# Predictions of a model fitted to DFT for materials that may not exist (not first-principles results)

At the ML-r2SCAN+rVV10 with HSE06 band edges level, Si on Al's site in Ga3AlSb4 [P-43m] (in the growth that favours it most) (remark: further charges may be stable) shows an E_form (EF at midgap) of 0.7 eV.